However they are worded, all statements below give machine-learned estimates of the named method's results, not calculations or measurements. Some random noise has been added.

In the case of a vanadium interstitial neighboring a Cr interstitial in diamond cubic silicon, the binding energy of the complex for neutral defects (positive = bound) from estimated HSE is 1.4 eV.
Note that the estimated HSE pair binding energy (neutral pair from neutral constituents, energy released on pairing) for a pair made of a substitutional As dopant and a substitutional Sb dopant in diamond cubic Si is 0.34 eV.
Note that the estimated HSE incremental binding energy (separate cluster and interstitial minus the combined complex, all neutral) for Nb at an interstitial site added to a vacant site bordered by two Be in substitutional positions in Ge is about 3.2 eV.
Estimated neutral-interstitial binding energy for the Se3V complex in diamond-cubic Ge (Fd-3m) after capturing the Zn interstitial (estimated HSE): about 2.2 eV.
The estimated HSE prediction for the pairing energy (positive means attraction) for neutral pair from neutral constituents of a Bi_Ge-Va_Ge pair in germanium is about 2.1 eV.
Within the estimated HSE approximation, the binding energy Eb for neutral pair from neutral constituents (energy cost of separating the pair) for Co on Si's site next to Cu on Si's site in zinc-blende SiGe (F-43m, an ordered alloy) takes the value about 0.45 eV.
If estimated HSE is used for substitutional silver next to interstitial fluorine in diamond cubic silicon (Fd-3m, #227), the resulting binding energy (positive if they attract) (between neutral defects) is 1.4 eV.
Note that the estimated HSE total vacancy-dopant binding energy for a vacancy with three As and one N on neighbouring lattice sites in diamond-cubic germanium (remark: all defects neutral) is 6.46 eV.
Here the binding energy Eb (positive means attraction) for neutral pair from neutral constituents for N incorporated on the Si sublattice complexed with vanadium incorporated on the Ge sublattice in zinc-blende Si0.5Ge0.5 (F-43m, No. 216, alloy in an ordered configuration) is given by estimated HSE as 2.4 eV.
